These calculated values have been blurred a little, so none is exact.

Approximate r2SCAN (VASP, mesh ang: 32) predicts the mean segregation energy ΔE_seg per point defect for a Σ27(115) grain boundary in Co with H at interstitial sites 1 and 3 and substitutional Si at the tight site to be about -0.2 eV.
The mean segregation energy ΔE_seg per point defect that approximate r2SCAN (Ansatz, on a learned potential's structure, mesh ang: 32) assigns to a (10-13) grain boundary in Ru with O in hole 1 is about -0.89 eV.
For the Σ3(112) GB of W with H_i at site 1 and P_W at the loose site (3× cell), we find the approximate r2SCAN (Ansatz, on a learned potential's structure, mesh ang: 24) mean segregation energy ΔE_seg per point defect to be -0.7 eV.
When a Σ5(210) GB in Co with interstitial O at site 1 is treated with approximate DFT-r2SCAN, the mean segregation energy ΔE_seg per point defect is about -0.79 eV.
At the approximate r2SCAN (Ansatz, relaxing) level, the mean segregation energy ΔE_seg per point defect for a (101̄1) grain boundary in Ru with C at interstitial sites 1 and 3 is about -0.3 eV.
If approximate r2SCAN (Ansatz, relaxing) is used for a Σ13(134) grain boundary in Mo with its roomy atom taken out, the resulting mean segregation energy ΔE_seg per point defect is -2.54 eV.
